Estimates for ideal, clean interfaces

1. Ti4O5 (101) (I4/m) on NiGe (101) (Pnma): estimated r²SCAN+rVV10 work of separation W_sep 3.43 J/m^2
2. LaOBr (001) (P4/nmm) on RbYS2 (0001) (R-3m): estimated r²SCAN+rVV10 work of separation W_sep 0.2 J/m^2
3. Ag (110) (Fm-3m) on Nb2Se (001) (C2/m): estimated r²SCAN+rVV10 work of separation W_sep 1.23 J/m^2
4. Mo3Si (100) (Pm-3n) on MgAu (100) (Pm-3m): estimated r²SCAN+rVV10 work of separation W_sep 2.91 J/m^2
5. YSi (010) (Cmcm) on Sn2S3 (001) (Pnma): estimated r²SCAN+rVV10 (remark: this method failed a lab check: work of separation) work of separation W_sep 1.6 J/m^2
6. Fd-3m Pd13Te3(111) on P63/mmc AlTi4N3(0001): estimated r²SCAN+rVV10 work of separation W_sep 4.34 J/m^2
7. Ir (100) (Fm-3m) on HfGe2 (010) (Cmcm): estimated r²SCAN+rVV10 work of separation W_sep 5.33 J/m^2
8. Pd3S (001) (Cmcm) on GaSb (110) (F-43m): estimated r²SCAN+rVV10 (remark: this method failed a lab check: work of separation) work of separation W_sep 1.9 J/m^2